Surrogate-model predictions

Calculations on Co_C + V_C complex in the 0 charge state in C (diamond-cubic) with ML-estimated r2SCAN yield a rate-limiting migration barrier of 7.28 eV.
With surrogate HSE06, we obtain for Zr at a site normally held by Si directly beside substitutional Sc on the C site in zinc-blende SiC (remark: shallow levels aren't counted) a E_C − ε(+2/+1) of 1.69 eV.
Calculations on an Ag atom occupying an Al site next to Zr substituting for Al in α-Al2O3 with surrogate HSE06 yield a binding energy for Ag_Al(0) + Zr_Al(+1) → Ag_Al–Zr_Al(+1) of 0.48 eV.
With surrogate HSE06, we obtain for Mg on Si's site next to Y on Si's site in beta-Si3N4 (P63/m) a binding energy (Fermi level at the valence band's top) of 1.4 eV.
With ML-estimated HSE06, we obtain for the Nb_Si-Sb_Si complex in hafnon (HfSiO4) a pair binding energy for a Fermi level at the valence band's top of -0.23 eV.
Calculations on Cd on In's site next to La on In's site in zinc-blende InP (F-43m) with ML-HSE06 yield a complex binding energy for total charge 0 of 0.14 eV.
With ML-predicted HSE06, we obtain for the S_O substitutional defect paired with C substituting for O at nearest-neighbour distance in cubic Sc2O3 (Ia-3) (remark: shallow levels aren't counted) a position of the +8/+6 level above the VBM of 0.51 eV.
With ML-estimated HSE06, we obtain for N substituting for O paired with Se replacing an O atom in low quartz (SiO2) (remark: shallow levels aren't counted) a ε(+3/+2) above the valence band maximum of 0.11 eV.
With ML-estimated HSE06, we obtain for the 1NN complex of Na substituting for Si with substitutional Te on the O site in zircon (ZrSiO4) a binding energy of the neutral pair of 4.53 eV.
Calculations on the F_N-Hf_Ga pair in wurtzite GaN with ML-estimated HSE06 yield a binding energy, neutral complex from neutral partners of 0.52 eV.
Calculations on a complex of substitutional Li on the In site and the Mo_In substitutional defect at nearest-neighbour separation in bixbyite In2O3 with ML-HSE06 yield a defect-pair binding energy for Li_In(-2) + Mo_In(+3) → Li_In–Mo_In(+1) of 2.64 eV.
Calculations on a missing In atom paired with a N atom at an interstitial site in CuAu-I ordered InGaAs2 (an ordered alloy) with ML-HSE06 (remark: shallow levels aren't counted) yield a 0/-1 level, VBM-referenced of 0.37 eV.
With estimated HSE06, we obtain for a F_i interstitial beside a S atom occupying a N site in BN (F-43m) a binding energy (positive if they attract) (Fermi level at the conduction band's bottom) of 1.1 eV.
Calculations on interstitial F carrying total charge +1 in orthorhombic Si2N2O with ML-predicted r2SCAN yield a migration enthalpy of 1.42 eV.
Calculations on lanthanum on the hafnium site paired with a missing hafnium atom in monoclinic HfO2 with ML-predicted HSE06 yield a binding energy (attraction positive) for La_Hf(-1) + v_Hf(0) → La_Hf–v_Hf(-1) of 0.97 eV.
Calculations on a complex of Ca occupying one Hf site and a vacancy left by a missing Hf atom at nearest-neighbour separation in HfZrO4 (Pc) (an ordered alloy) with ML-predicted HSE06 (remark: shallow levels aren't counted) yield a thermodynamic -3/-4 level above the valence band of 2.07 eV.
Calculations on interstitial vanadium diffusion in ZnTe (doubly positive) with surrogate r2SCAN yield a migration barrier of 0.88 eV.
With ML-predicted r2SCAN, we obtain for substitutional Te on the O sublattice diffusing with a O vacancy carrying total charge +2 in Y3Al5O12 (garnet) an activation energy for migration of 2.73 eV.
Calculations on a La atom occupying a Sn site paired with a Co_i interstitial in alpha-SnO (P4/nmm) with surrogate HSE06 yield an energy lowering upon pairing, La_Sn(-1) + Co_i(+2) → La_Sn–Co_i(+1) of 0.83 eV.
With ML-predicted HSE06, we obtain for the 1NN complex of Ag substituting for Ge with the Fe-on-Ge substitution in diamond-cubic Ge (Fd-3m) (remark: shallow levels aren't counted) a transition level above valence band (0/-1) of 0.18 eV.
Calculations on iodine substituting for sulfur next to a manganese interstitial in 2H-MoS2 (P63/mmc) with ML-HSE06 yield a binding energy (positive if they attract) (Fermi level at the conduction band's bottom) of -0.02 eV.
With ML-predicted HSE06, we obtain for Zr occupying one Si site immediately neighbouring the Ag-on-Si substitution in silicon (remark: shallow levels aren't counted) a location of ε(+1/0) above the valence band edge of 0.22 eV.
Calculations on substitutional Ge on the Al site immediately neighbouring As occupying one Al site in wurtzite AlN (P63mc) with ML-HSE06 yield an equilibrium binding energy at the valence band's top of -1.11 eV.
Calculations on P on the O sublattice directly beside interstitial H in wurtzite BeO with estimated HSE06 yield a binding energy with the Fermi level at the valence band's top of -1.08 eV.